Output of a DFT surrogate for materials that may not exist (not first-principles results):

We ran ML-r2SCAN+rVV10 on Cu8H9BrO2 (Cmc21) and found that its estimated band-gap deformation potential dE_g/d ln V is 0.04 eV.

We ran ML-DFT-r2SCAN on Ca₁₀VO₂₄As₅F₂ (#6) and found that its estimated band-gap deformation potential dE_g/d ln V is -1.34 eV.

We ran ML-r2SCAN+U on Mn(SO3)2 (P21/c) and found that its estimated band-gap deformation potential dE_g/d ln V is -1.91 eV.

We ran ML-r2SCAN+U on Mg4NiMn3O8 (C2/m) and found that its estimated band-gap deformation potential dE_g/d ln V is -0.38 eV.

We ran ML-DFT-r2SCAN on Hg₆Ag₄V₃Rb₃O₁₃ (#55) and found that its estimated band-gap deformation potential dE_g/d ln V is 1.67 eV.

When CoTe₂C₂N₂ (#58) is calculated with ML-r2SCAN+rVV10, the estimated band-gap deformation potential dE_g/d ln V is 1.49 eV.

We ran ML-r2SCAN+rVV10 on GaOBr (#10) and found that its estimated band-gap deformation potential dE_g/d ln V is -0.85 eV.

We ran ML-r2SCAN+rVV10 on Sc₅GeSb₃Se₆S₁₁ (#144) and found that its estimated band-gap deformation potential dE_g/d ln V is 0.99 eV.

When S₂ZnSbAs (#8) is calculated with ML-r2SCAN+rVV10, the estimated band-gap deformation potential dE_g/d ln V is 0.93 eV.

When Al₈AcLa₇O₂₄ (#2) is calculated with ML-DFT-r2SCAN, the estimated band-gap deformation potential dE_g/d ln V is -0.43 eV.

When ordered Ba₀.₅Sr₀.₅H₂ (#194) is calculated with ML-DFT-r2SCAN, the estimated band-gap deformation potential dE_g/d ln V is 0.44 eV.

We ran ML-r2SCAN+rVV10 on MgSiSe₃ (#148) and found that its estimated band-gap deformation potential dE_g/d ln V is 0.41 eV.

We ran ML-r2SCAN+rVV10 on NH4HF2 (Pmna) and found that its estimated band-gap deformation potential dE_g/d ln V is -3.58 eV.

We ran ML-r2SCAN+U on Sr2LaCoO5 (Ccce) and found that its estimated band-gap deformation potential dE_g/d ln V is 0.75 eV.

We ran ML-r2SCAN+rVV10 on NS (P21/c) and found that its estimated band-gap deformation potential dE_g/d ln V is 1.89 eV.

We ran ML-r2SCAN+rVV10 on LiAs₂Se₂S (#72) and found that its estimated band-gap deformation potential dE_g/d ln V is 2.61 eV.

When Fe₁₂TeO₇F₂₀ (#71) is calculated with ML-r2SCAN+U, the estimated band-gap deformation potential dE_g/d ln V is 0.89 eV.

We ran ML-DFT-r2SCAN on AlCu₂LaO₄ (#164) and found that its estimated band-gap deformation potential dE_g/d ln V is -1.58 eV.

When NaLaSe₂O₆ (#14) is calculated with ML-DFT-r2SCAN, the estimated band-gap deformation potential dE_g/d ln V is 0.32 eV.

We ran ML-DFT-r2SCAN on Ba2(BO3)Cl (P-3m1) and found that its estimated band-gap deformation potential dE_g/d ln V is -1.54 eV.

We ran ML-DFT-r2SCAN on TaGa₆Sr₆LiO₁₈ (#148) and found that its estimated band-gap deformation potential dE_g/d ln V is -3.58 eV.

We ran ML-r2SCAN+rVV10 on Ba₅SO₄ (#71) and found that its estimated band-gap deformation potential dE_g/d ln V is 1.93 eV.

We ran ML-DFT-r2SCAN on Ga₂Mg₂SrN₄ (#83) and found that its estimated band-gap deformation potential dE_g/d ln V is -5.99 eV.

We ran ML-DFT-r2SCAN on KLaPF (#129) and found that its estimated band-gap deformation potential dE_g/d ln V is 0.95 eV.

We ran ML-DFT-r2SCAN on LaNiF6 (P-1) and found that its estimated band-gap deformation potential dE_g/d ln V is 0.32 eV.

We ran ML-r2SCAN+rVV10 on TiSb₂S₈ (#118) and found that its estimated band-gap deformation potential dE_g/d ln V is 2.33 eV.

We ran ML-r2SCAN+rVV10 on MoHf₂O₆ (#2) and found that its estimated band-gap deformation potential dE_g/d ln V is 0.03 eV.

When In₆BeAs₄Se₄ (#9) is calculated with ML-DFT-r2SCAN, the estimated band-gap deformation potential dE_g/d ln V is -3.10 eV.

We ran ML-DFT-r2SCAN on Ba₂Sb₂O₇ (#2) and found that its estimated band-gap deformation potential dE_g/d ln V is -2.43 eV.

When Li3HgCl5 (I4/mcm) is calculated with ML-r2SCAN+U+rVV10, the estimated band-gap deformation potential dE_g/d ln V is 0.41 eV.

When C12H14Br2I4S2Pb (P21/c) is calculated with ML-r2SCAN+rVV10, the estimated band-gap deformation potential dE_g/d ln V is 0.41 eV.

When Be₃MgRbF₉ (#188) is calculated with ML-DFT-r2SCAN, the estimated band-gap deformation potential dE_g/d ln V is -3.75 eV.